Estimates for ideal, clean interfaces

formula  method  remark  W_sep [J/m2]
Pm-3m SrZrO3(100) on P63/mmc LaSeF(10-10)  surrogate r²SCAN+rVV10  -  1.2
P63mc MoN(10-10) on P63/mmc Tl(10-10)  surrogate r²SCAN+rVV10  -  1.4
Hf(0001) on top of Ta3N5(011)  surrogate r²SCAN+rVV10  this method failed its lab check  3.4
Cmcm FeAl6(100) on Fm-3m TiC(100)  surrogate r²SCAN+rVV10  -  2.6